Surrogate-model predictions for materials that may not exist

Q: What does ML-r2SCAN give for Bi3N (space group Pm-3m)?
A: The widest phonon gap is 250 cm-1.

Task: estimate the ML-r2SCAN result for AgPTeO6 (space group P-31c, No. 163).
Answer: widest phonon gap 54 cm-1

Q: What does ML-r2SCAN give for K3LaO(GeO3)(O2)2 (space group Cm)?
A: The widest phonon gap is 333 cm-1.

Q: What does ML-r2SCAN give for BaB3C2N (space group C2)?
A: The widest phonon gap is 16 cm-1.

Task: estimate the ML-r²SCAN+rVV10 result for TmO2H2F (space group P21/m, No. 11).
Answer: widest phonon gap 2658 cm-1

Task: estimate the ML-r2SCAN result for AlGa3O (space group Pm-3m, No. 221).
Answer: widest phonon gap 82 cm-1

Q: What does ML-r²SCAN+rVV10 give for Al2BaS4 (space group Fmm2, No. 42)?
A: The widest phonon gap is 33 cm-1.

Task: estimate the ML-r²SCAN+U result for Fe2As3O12 (space group R-3c, No. 167).
Answer: widest phonon gap 321 cm-1

Q: What does ML-r2SCAN give for GaBiSeO6 (space group P-31c, No. 163)?
A: The widest phonon gap is 15 cm-1.

Q: What does ML-r2SCAN give for Be2GaPN4 (space group Pnma)?
A: The widest phonon gap is 31 cm-1.

Q: What does ML-r2SCAN give for SnZnK2 (space group Cmcm, No. 63)?
A: The widest phonon gap is 19 cm-1.

Task: estimate the ML-r2SCAN result for Sr4MgSi2N6 (space group Fddd).
Answer: widest phonon gap 68 cm-1